Calculated results with some random noise added

- monoclinic zirconia, complex of Y substituting for Zr and Ca substituting for Zr: approximate HSE06 complex binding energy (energy cost of separating the pair) for n-type limit, EF = Ec -0.28 eV
- zinc-blende SiGe in F-43m, Sn on Ge's site next to interstitial H, an ordered alloy: approximate HSE06 (remark: Sn_Ge–H_i(+1) can rearrange into a lower defect; Sn_Ge(0) can rearrange into a lower defect) complex binding energy (energy cost of separating the pair) for Sn_Ge^{×} + H_i^{•} -> (Sn_Ge-H_i)^{•} -0.46 eV
- gallium nitride (GaN), complex of interstitial Ga and As substituting for N: approximate HSE06 complex binding energy (energy cost of separating the pair) for As_N^{×} + Ga_i^{•••} -> (As_N-Ga_i)^{•••} 0.89 eV
- ordered Hf0.5Zr0.5O2 in Pc, No. 7, complex of Si substituting for Hf and Al substituting for Hf, ordered alloy phase: approximate HSE06 complex binding energy (energy cost of separating the pair) for Al_Hf^{×} + Si_Hf^{×} -> (Al_Hf-Si_Hf)^{×} 0.82 eV
- gallium arsenide (GaAs), complex of antisite Ga on the As sublattice and antisite As on the Ga sublattice: approximate HSE06 complex binding energy (energy cost of separating the pair) for EF = Ev + Eg/2 2.36 eV
- 4H-SiC in P63mc, Si on C's site next to interstitial O: approximate HSE06 complex binding energy (energy cost of separating the pair) for Si_C^{×} + O_i′′ -> (Si_C-O_i)′′ -0.13 eV
- zinc-blende ZnSe in F-43m, In on Zn's site next to a vacancy of Zn: approximate HSE06 (remark: the host may rearrange around In_Zn–v_Zn(+1)) (+1/0) donor level above the valence band 0.07 eV
- monoclinic hafnium oxide, complex of Mg substituting for Hf and C substituting for O: approximate HSE06 complex binding energy (energy cost of separating the pair) for C_O^{×} + Mg_Hf′′ -> (C_O-Mg_Hf)′′ 0.56 eV
- germanium (Ge), complex of a S substitutional and a Bi substitutional: approximate HSE06 (remark: a level of Bi_Ge–S_Ge(0) may be missing) complex binding energy (energy cost of separating the pair) for neutral pair from neutral constituents 0.7 eV
- θ-alumina, H hopping between interstitial positions, 1- charge state: approximate HSE06 migration barrier along [0 1 0] 1.39 eV
- aluminum arsenide (AlAs), Zn hopping between interstitial positions, 2+ charge state: approximate HSE06 3D migration barrier 0.78 eV
- cassiterite (tin dioxide), complex of Ta substituting for Sn and Ga substituting for Sn: approximate HSE06 complex binding energy (energy cost of separating the pair) for EF = Ev + Eg/2 0.14 eV